Estimates, from a fitted model

For each compound: ML-estimated formation enthalpy [eV per atom]; ML-estimated Debye characteristic temperature [K]; ML-estimated bulk modulus [GPa]; ML-estimated melting temperature T_m [K]
K1 Pd1 = -0.03 164 25.4 835
VCo2As = -0.37 359 196 1551
Ag1 S2 = -0.09 238 59 857
Cl4 Ga1 Hg2 Sb1 = -0.9 135 18.1 522
RbAl2TeF11 = -3.1 306 24.7 786
As2 Sb1 = -0.05 251 47.0 913
V1 Zn1 (Cmcm, #63) = -0.06 423 127 1487
ordered Sn$_{0.25}$Ge$_{0.75}$ = 0.02 304 68 808
Pt1 Se1 = -0.32 192 104 1503
Fe1 In3 O6 = -1.9 447 194 1953
F3 Li1 Mg1 = -3.6 634 85 1185
Rh1 Sn2 Tb3 = -0.9 233 79 1673
K3MoN3 (Cc) = -0.47 282 35.5 998
Cu5 Nb1 = 0.01 344 157 1299
Dy2 Pd5 Pt5 = -0.60 274 176 2042
Hf2B = -0.56 355 158 2427
Fe$_2$Te$_{0.3}$S$_{2.7}$O$_{19.75}$H$_{15.5}$ = -1.3 392 31.8 554
O3 Ru7 = -0.32 356 252 1609
YAlWO6 = -3.1 505 174 1910
CeHf2O6 = -3.8 429 171 2365
Cu1 Ir2 Mg1 = -0.20 304 197 1605
Ca1 Co1 O2 = -2.3 442 109 1906
Al1 Ge2 Ti1 = -0.44 458 110 1416
Ba4 Pb9 (P2$_1$/m, #11) = -0.54 134 28.4 1069